Approximate values: calculated results with some random noise added.

The predicted valence band lineup (LaAlO₃ measured from PbTe) for the rhombohedral LaAlO₃ (01-12)/cubic PbTe (100) heterojunction, using approximate r2SCAN+rVV10 with HSE06 band edges, is -2.22 eV.
The n-type Schottky barrier for a Ta (110) coating on Ta₃N₅ (011) (pseudobrookite type), according to approximate r2SCAN+rVV10 with HSE06 band edges, is about 0.85 eV.
The approximate r2SCAN number for the pairing energy for (N_{O}-Si_{Hf}) (q = -3) formed from N_{O} (q = -1) + Si_{Hf} (q = -2) (positive = bound) of the (Si_{Hf} + N_{O}) complex in polar orthorhombic HfO₂ (Pca2₁) (remark: some electrons of N_O–Si_Hf(-3) may be the host's own) is about -0.4 eV.
For AlAs on GaAs(001) with F incorporated interstitially at the interface (2D concentration of 1.56×10¹⁴ atoms per cm²), the dopant energy at the interface relative to that in bulk AlAs at the approximate r2SCAN level of theory is about -0.08 eV.
